Approximate values: calculated results with some random noise added.

If you need the solute energy within In0.5Al0.5As referenced to that within InP for Fe in place of Al or In at the interface of In0.5Al0.5As on InP(001) (1.43×10¹⁴ per cm²), approximate hybrid DFT (HSE06) gives 0.13 eV.
Approximate DFT (r2SCAN) puts the interface segregation energy with respect to a bulk-like site in InP for Si in place of Al or In at the interface of In0.5Al0.5As on InP(001) (1.43×10¹⁴ per cm²) at 0.01 eV.
The short answer is that the approximate hybrid DFT (HSE06) metastable (-/2-) level's depth below the conduction band minimum for the v_{Ga}–Si_{Ga} pair in beta-Ga2O3 (C2/m, #12) (remark: Si_Ga–v_Ga can rearrange into a lower defect) is 2.09 eV.
For Bi on Si's site next to P on Si's site in diamond cubic Si (Fd-3m), the complex binding energy for neutral defects (energy released on pairing) expected from approximate hybrid DFT (HSE06) is about 0.96 eV.
Property: change in n-type Schottky barrier height; system: sample 2 of the junction between Si0.5Ge0.5 and amorphous Ti0.50(Si,Ge)0.50 with S in place of Ge (atomic layer 1, site 3, first coordination shell: 3 Ti, 2 Ge, 1 Si); approximate HSE06+SOC value: about 0.32 eV.
For the upper bound for the barrier height of long-range 3-D migration of vacancy-mediated Mn diffusion on the Ti sublattice in hcp Ti (P63/mmc, #194), approximate DFT (r2SCAN) yields 1.0 eV.
Turning to the H_{i}–Si_{Hf} pair in ferroelectric orthorhombic HfO2, the approximate DFT (r2SCAN) complex binding energy for Si_{Hf}[0] + H_{i}[+] -> (Si_{Hf}-H_{i})[+] (energy released on pairing) amounts to 1.01 eV.
Approximate hybrid DFT (HSE06) | the Be_{Si}–Be_{Si} pair in 4H-SiC (remark: Be_Si–Be_Si(0) may not be converged; Be_Si–Be_Si can rearrange into a lower defect) | complex binding energy for neutral defects (energy released on pairing) | about 0.32 eV
At the approximate DFT (r2SCAN) level, the ΔE_seg (deepest site) for carbon in molybdenum at 500 K is about -2.93 eV.
The approximate r2SCAN+rVV10 with HSE06 band edges n-SBH for 1L GaSe on a NbS2 electrode (remark: this method failed a lab check: a barrier's change between two contacts, against spectra) is about 2.46 eV.
Question: For Ag on Cd's site next to Ga on Cd's site in zinc-blende CdTe (F-43m), what is the complex binding energy for neutral defects (energy released on pairing) in approximate hybrid DFT (HSE06)? Answer: about 1.59 eV.
Applied to selenium in platinum at 750 K, approximate DFT (r2SCAN) gives the Gibbs free energy of grain boundary segregation as -0.8 eV.
The interface segregation energy with respect to a bulk-like site in GaAs obtained with approximate DFT (r2SCAN) for substitutional O on the As site at the Al0.25Ga0.75As/GaAs(001) interface (1.56 x 10^14 cm^-2) is -0.56 eV.
In approximate hybrid DFT (HSE06), the interface segregation energy with respect to a bulk-like site in GaAs associated with Bi in place of As at the interface of Al0.25Ga0.75As on GaAs(001) (1.56×10¹⁴ per cm²) is 0.07 eV.
